Estimates from a network trained on simulations for known or invented materials:

compound & space group & system & functional & remark & result \\
\hline
GaBO3 & R-3c & O vacancy, in the growth that favours it most & ML-r²SCAN with HSE06 band edges & further charges may be stable & defect formation energy at mid-gap 2.13 eV \\
GaAlTe5 & I-4 & - & ML-r²SCAN+rVV10 & - & bulk modulus 24.5 GPa \\